Surrogate-model predictions for real and hypothetical materials (not first-principles results).

crystal; theory; remark; energy of formation [eV per atom]
amorphous Te33Al29K22Fe16 oxide; ML-r²SCAN+rVV10; a learned potential made the glass; -2.1